Estimates from a network trained on simulations for known or invented materials (not first-principles results)

ML-DFT-HSE06 gives melt-quenched amorphous Ge-Sr-Sc-O-N (cation ratio Ge:Sr:Sc = 40:38:22, N/(N+O) = 0.1) (remark: a learned potential made the glass) an estimated bandgap with tail states of 4.2 eV.